# Values estimated by a neural network for real and hypothetical materials (not simulated directly)

Calculations on a (100) slab of tetragonal rubidium neodymium oxide (RbNdO₂) (space group I4₁/amd, no. 141) (from the bulk band edges) with ML-DFT-HSE06 (remark: 4f levels left out) yield an ionization energy of 4.34 eV.
With ML-DFT-HSE06, we obtain for tetragonal niobium nickel telluride (NbNi₆Te₂) (space group I4mm, no. 107) a predicted E_gap of 0.00 eV.
With ML-r2SCAN+rVV10, we obtain for amorphous Zn41Hf37Ga22 oxide (remark: a learned potential made the glass) an elastic modulus of 114 GPa.
Calculations on a rhombohedral Y₂SiCl₂(101̄0) slab (space group R3̄m, no. 166) with ML-DFT-r2SCAN yield an ionization energy of 4.25 eV.
Calculations on triclinic C₁₂H₁₁Br₂NO₂ (space group P1̄, no. 2) with ML-r2SCAN+rVV10 yield a formation energy per atom of -0.15 eV/atom.
With ML-r2SCAN+rVV10 with HSE06 band edges, we obtain for monolayer GaS on Zn(10-10) (remark: this method failed a lab check) a Schottky barrier Φn of 0.74 eV.
Calculations on C-H-Si glass (14 at.% H and 12 at.% Si, balance C, mass density 3.136 g cm⁻³) with ML-r2SCAN+rVV10 (remark: a learned potential made the glass) yield a formation energy E_f of 0.51 eV/atom.
With ML-r2SCAN+rVV10, we obtain for bilayer phosphorus (group 64) (remark: this method failed a lab check) a reversible work of separation per unit interface area of 0.374 J m⁻².